Rough figures, taken from calculations and perturbed at random

| formula | symmetry | system | method | remark | result |
|---|---|---|---|---|---|
| cubic indium monophosphide (InP) | No. 216 | vanadium diffusing interstitially, zinc-blende, triply positive, unpaired electrons: 2 | approximate HSE06 | The program warned of excitonic_instability at the lowest form or on the highest hop, so an electronic state may not be the lowest | migration barrier (in all three dimensions) 1.36 eV |
| cubic zinc monosulfide (ZnS) | No. 216 | Ti diffusing interstitially, zinc-blende, doubly positive, unpaired electrons: 2 | approximate r2SCAN | - | migration barrier (in all three dimensions) 0.91 eV |
| cubic gallium(III) antimonide (GaSb) | No. 216 | V_Ga-mediated B_Ga diffusion, zinc-blende, triply negative | approximate r2SCAN | - | migration barrier (in all three dimensions) 2.45 eV |
| tetragonal zirconium(IV) silicate (ZrSiO4) | No. 141 | V_O-mediated C_O diffusion, zircon-type, doubly negative | approximate HSE06 | - | migration barrier (in all three dimensions) 4.27 eV |
| tetragonal titanium(IV) oxide (TiO2) | No. 136 | Ga diffusing interstitially, rutile, triply positive | approximate r2SCAN | - | migration barrier (along [0 0 1]) 0.02 eV |
| monoclinic hafnium zirconate (HfZrO4) | No. 7 | Cr diffusing interstitially, ordered ferroelectric, triply positive, unpaired electrons: 3 | approximate HSE06 | - | migration barrier (along [1 0 0]) 3.61 eV |
| tetragonal tin(IV) oxide (SnO2) | No. 136 | Ge diffusing interstitially, rutile, net charge +4 | approximate r2SCAN | - | migration barrier (along [0 0 1]) 0.52 eV |
| hexagonal gallium mononitride (GaN) | No. 186 | As diffusing interstitially, wurtzite, singly negative | approximate r2SCAN | In r2SCAN a form with the displaced host atom further from the guest, or the host further rearranged, lies up to 0.3 eV below the lowest compact form | migration barrier (within the (0 0 1) plane) 1.83 eV |
| YOF | R-3m | Ti migration by the interstitial mechanism, rhombohedral, charge +2, unpaired electrons: 2 | approximate HSE06 | 1 of the search's elastic bands or relaxations gave no result, which could hide a lower path; r2SCAN's barrier changed by +0.44 eV from the smaller supercell to the larger, so it may not be converged in the cell's size; In r2SCAN the search met a form with two or more host atoms on other elements' sites, 3.8 eV under the path's top | migration barrier (within the (0 0 1) plane) 3.95 eV |
| cubic diindium trioxide (In2O3) | No. 206 | Mn diffusing interstitially, bixbyite, doubly positive, unpaired electrons: 5 | approximate HSE06 | - | migration barrier (in all three dimensions) 0.48 eV |
| trigonal lanthanum sesquioxide (La2O3) | No. 164 | Cl diffusing interstitially, hexagonal, singly negative | approximate r2SCAN | In r2SCAN a form with the displaced host atom further from the guest, or the host further rearranged, lies up to 0.4 eV below the lowest compact form | migration barrier (within the (0 0 1) plane) 0.89 eV |
| cubic zinc monoselenide (ZnSe) | No. 216 | C diffusing interstitially, zinc-blende, net charge 0, unpaired electrons: 2 | approximate r2SCAN | If the spin changes on the way, to 0 unpaired electrons, the barrier in r2SCAN could be as low as 0.99 eV; If the spin changes on the way, to 0 unpaired electrons, the barrier in HSE06 could be as low as 0.88 eV; In r2SCAN, in the smaller cell, this record's own spin lies at only 0.86 eV at the highest saddle of the path with 0 unpaired electrons | migration barrier (in all three dimensions) 1.57 eV |